Machine-learning estimates, not calculations

Task: estimate the ML-predicted DFT-HSE06 result for the cadmium-silicon pair (Cd_Hf–Si_Hf) in ordered Hf0.5Zr0.5O2 in Pc (ordered alloy structure).
Answer: binding energy (positive if they attract) (Cd_Hf(-2) + Si_Hf(-2) → Cd_Hf–Si_Hf(-4)) -0.13 eV

Q: What does ML-predicted DFT-HSE06 give for the antimony-titanium pair (Sb_C–Ti_Si) in 4H-SiC in P63mc?
A: The binding energy (positive if they attract) (Sb_C(+1) + Ti_Si(0) → Sb_C–Ti_Si(+1)) is 0.57 eV.

Q: What does ML-DFT-HSE06 give for the calcium-tin pair (Ca_Zn–Sn_Zn) in zincite (ZnO)?
A: The binding energy (positive if they attract) (Fermi level at the valence band's top) is 0.08 eV.

Q: What does ML-estimated DFT-HSE06 give for the gallium-copper pair (Ga_O–Cu_i) in tetragonal GeO2?
A: The binding energy (positive if they attract) (between neutral defects) is 2.25 eV.

Q: What does ML-predicted DFT-HSE06 give for the rhenium-oxygen pair (Re_Ga–O_i) in β-Ga2O3?
A: The binding energy (positive if they attract) (Re_Ga(+1) + O_i(0) → Re_Ga–O_i(+1)) is 1.31 eV.

Q: What does surrogate DFT-HSE06 give for the silver-scandium pair (Ag_Si–Sc_Si) in alpha-quartz SiO2 in P3221?
A: The binding energy (positive if they attract) (Fermi level at the conduction band's bottom) is -1.9 eV.

Task: estimate the surrogate DFT-HSE06 result for the fluorine-oxygen pair (F_Se–O_Se) in zinc-blende ZnSe.
Answer: binding energy (positive if they attract) (Fermi level at the conduction band's bottom) 0.31 eV

Q: What does ML-predicted DFT-HSE06 give for the copper-hydrogen pair (Cu_i–H_i) in alpha-Al2O3 in R-3c?
A: The binding energy (positive if they attract) (Cu_i(+3) + H_i(+1) → Cu_i–H_i(+4)) is -0.96 eV.

Task: estimate the surrogate DFT-HSE06 result for the beryllium-titanium pair (Be_Al–Ti_Al) in zinc-blende AlAs in F-43m.
Answer: binding energy (positive if they attract) (Be_Al(-1) + Ti_Al(+1) → Be_Al–Ti_Al(0)) 0.37 eV

Q: What does ML-estimated DFT-HSE06 give for the magnesium-tellurium pair (Mg_Hf–Te_O) in m-HfO2?
A: The binding energy (positive if they attract) (Fermi level at the host's own trapped hole's level) is 2.56 eV.

Task: estimate the ML-estimated DFT-HSE06 result for the titanium-tungsten pair (Ti_In–W_In) in bixbyite In2O3.
Answer: binding energy (positive if they attract) (Ti_In(+1) + W_In(+3) + e⁻ → Ti_In–W_In(+3)) -0.51 eV

Task: estimate the surrogate DFT-HSE06 result for the iron-nickel pair (Fe_i–Ni_i) in wurtzite GaN.
Answer: binding energy (positive if they attract) (Fermi level at the valence band's top) -1.7 eV

Task: estimate the ML-DFT-HSE06 result for the gallium-oxygen pair (Ga_C–O_C) in diamond (C).
Answer: binding energy (positive if they attract) (Fermi level at mid-gap) 3.64 eV

Q: What does surrogate DFT-HSE06 give for the vacancy-nickel pair (V_Si–Ni_i) in diamond cubic Si in Fd-3m?
A: The binding energy (positive if they attract) (Fermi level at the valence band's top) is 1.2 eV.

Task: estimate the ML-DFT-HSE06 result for the carbon-calcium pair (C_Y–Ca_Y) in bixbyite Y2O3.
Answer: binding energy (positive if they attract) (between neutral defects) 4.55 eV

Task: estimate the ML-DFT-HSE06 result for the iron-rhenium pair (Fe_Al–Re_Al) in wurtzite AlN.
Answer: binding energy (positive if they attract) (Fe_Al(-1) + Re_Al(-1) → Fe_Al–Re_Al(-2)) 0.02 eV